# Predictions of a model fitted to DFT for known or invented materials (not simulated directly)

a-SiO<sub>2</sub>/(Ba,Sr)O<sub>x</sub>/a-HfO<sub>2</sub> (Ba:Sr = 75:25 in the interlayer)
functional: ML-r2SCAN meta-GGA
remark: a learned potential made the glass; this method failed a lab check; the HfO2 is largely crystalline
ΔV<sub>T</sub>: -1.325 V

Na<sub>2</sub>Cu(SO<sub>4</sub>)<sub>2</sub>·2H<sub>2</sub>O (P2<sub>1</sub>/c, No. 14)
functional: ML-G0W0 with spin-orbit coupling
estimated electronic band gap: 5.07 eV

(10-17) MgTi<sub>4</sub>C<sub>3</sub> surface (R-3m, No. 166)
functional: ML-r2SCAN meta-GGA
work function φ: 3.72 eV

CsGa<sub>2</sub>H<sub>3</sub>P<sub>2</sub>O<sub>10</sub> (P2<sub>1</sub>/c, No. 14)
functional: ML-r2SCAN meta-GGA
estimated electronic band gap: 5.28 eV

Ga(010)/single-layer PtS<sub>2</sub> junction
functional: ML-r2SCAN+rVV10 with HSE06 band edges
remark: this method failed a lab check
n-type Schottky barrier: 0.99 eV

YGe<sub>3</sub>(021) (Cmcm)/SrCuAs(10-10) (P6<sub>3</sub>/mmc), coincidence cell 3
functional: ML-r2SCAN+rVV10 with HSE06 band edges
remark: this method failed a lab check
n-type Schottky barrier: 0.65 eV

monolayer phosphorene on RuO2(110)
functional: ML-r2SCAN+rVV10 with HSE06 band edges
remark: this method failed a lab check
n-type Schottky barrier: 0.35 eV

Nb4ZrC4 (I4/m)
functional: ML-r2SCAN meta-GGA
unscreened plasma frequency: 4.01 eV

film of TaN on AlGaN<sub>2</sub>(10-10)
functional: ML-r2SCAN with HSE06 band edges
remark: this method failed a lab check
n-type Schottky barrier: 1.41 eV

Au5Pd4Ge6 (Immm)
functional: ML-r2SCAN meta-GGA
α<sub>V</sub>/3 at 300 K: 16.0 ×10⁻⁶ K⁻¹

(010) LaAgAs<sub>2</sub> surface (Pbcm, No. 57)
functional: ML-r2SCAN meta-GGA
work function φ: 4.42 eV

Mg<sub>3</sub>HoRhO<sub>6</sub> (R-3c, No. 167), magnesium diffusion via vacancies, ion charge: 2, path: the easiest
functional: ML-r2SCAN on a learned potential's paths
activation energy for migration: 1.19 eV